Machine-learning estimates, not calculations

Formula & Theory & Remark & Work of separation (WoS) [J m⁻²] \\
\hline
orthorhombic HfTe₅(010)/chalcopyrite-type CuPN₂(100) & surrogate r2SCAN+rVV10 & this method failed a lab check: work of separation & 0.5 \\
rhombohedral CaPtF₆(11-20)/cubic SrS(100) & surrogate r2SCAN+rVV10 & - & 0.9 \\